Surrogate-model predictions

## Y2BiO2 (001) on top of MgAl2O4 (110)
surrogate r²SCAN+rVV10 results
remark: this method failed a lab check: work of separation
ideal work of separation: 1.5 J m-2